Within ML-RPBE, the (112) surface plane of Rb6IrAu5Sb4 (P2/m) is found to have an adsorption energy of O by RPBE of 0.42 eV.
HfSc9GaN9 (I4/mmm) was studied in ML-r2SCAN meta-GGA, where its plasma frequency equals 3.38 eV.
Within ML-r2SCAN meta-GGA, Zr2FeCuPt5Au2 (C2/c) is found to have an estimated band gap of 0.00 eV.
Within ML-r2SCAN meta-GGA, the (110) surface plane of LiMgAuBi (F-43m) is found to have a work function of 3.91 eV.
Within ML-r2SCAN+rVV10, a film of LaGa2(0001) on Bi2Se3(0001) (remark: this method failed a lab check) is found to have a work of separation of 2.38 J/m².
Al3Cr12GaHg2 (Cmmm) was studied in ML-r2SCAN meta-GGA, where its estimated band gap equals 0.00 eV.
Within ML-r2SCAN meta-GGA, Ti in Ta at 400 K is found to have a free energy of segregation to grain boundaries of -0.41 eV.
Within ML-r2SCAN+rVV10, a film of Ba3P4(010) on ScF3(110) (remark: this method failed a lab check) is found to have a work of separation of 0.86 J/m².
C4H6N2OS (P212121) was studied in ML-r2SCAN+rVV10, where its mean electron effective mass equals 4.8 electron masses.
Ca2BeIrO6 (Pbam) was studied in ML-r2SCAN meta-GGA, where its hole mass equals 3.04 m_e.
Within an ML model of a learned potential, melt-quenched amorphous germanium-silicon-selenium (30 at.% Ge, 8 at.% Si and 62 at.% Se) is found to have a density of 4.04 g/cm³.
Within ML-RPBE, the (11-1) surface plane of Lu2W2Sn (C2/c) is found to have an adsorption energy of N by RPBE of -2.17 eV.
Within ML-r2SCAN+rVV10 with HSE06 band edges, a film of WN(0001) on RuAs2(010) (remark: this method failed a lab check) is found to have an electron barrier of -0.08 eV.
A F_S center in K2Au2CaS4 (P-1) (in the growth that favours it most) was studied in ML-r2SCAN+rVV10 with HSE06 band edges (remark: further charges may be stable), where its formation energy with Fermi level in mid gap equals 1.66 eV.
Within ML-r2SCAN+U, the (10-13) surface of Cu3Ga2VO6 (P63/mcm) is found to have an ionization potential of 4.87 eV.
A Ni_Cu center in Cu2Ga2Se3S (C2) was studied in ML-DD-RSH-CAM (remark: further charges may be stable), where its transition level above valence band (+1/0) equals 1.47 eV.
Ba3PbBi2O9 (Imm2) was studied in ML-r2SCAN meta-GGA, where its bulk modulus equals 109 GPa.
Within ML-HSE06 + spin-orbit coupling, the GaN/In0.125Al0.5Ga0.375N interface, strained to ZnO (10−10) (remark: this method failed a lab check) is found to have a hole barrier from the first layer into the second of 0.19 eV.
Within ML-r2SCAN meta-GGA, the ScRu–ZnTe(001) interface is found to have an interface energy of -0.26 J/m².
melt-quenched amorphous germanium-arsenic-selenium-sulfur (55 at.% Ge, 11 at.% As, 11 at.% Se and 23 at.% S) was studied in ML-r2SCAN+rVV10 (remark: a learned potential made the glass), where its density equals 4.42 g/cm³.
NaAl2Mo2N5 (R-3m) was studied in ML-r2SCAN meta-GGA, where its formation energy equals -0.97 eV per atom.
Within ML-r2SCANh, argyrodite Ag8GeS6 is found to have an electronic permittivity of 7.24.
Lu2HgS4 (Fd-3m) was studied in ML-r2SCAN meta-GGA (remark: without LO-TO splitting), where its highest zone-center phonon frequency equals 334 cm⁻¹.
Within an ML model of a dielectric-dependent hybrid + spin-orbit coupling, SrTiO3/CaSnO3 on LaScO3(001) (remark: this method failed a lab check) is found to have an electron barrier from the first layer into the second of 0.21 eV.